Surrogate-model predictions

When migration of the silicon interstitial in θ-aluminum(III) oxide (doubly positive) is calculated with ML-predicted HSE06, the migration barrier is 0.95 eV. When calcium substituting for silicon paired with tellurium substituting for oxygen (CaSi–TeO) in α-quartz silicon(IV) oxide (space group P3221, No. 154) is calculated with ML-estimated HSE06 (remark: shallow levels aren't counted), the (2+/+) defect level above the top of the valence band is 1.54 eV.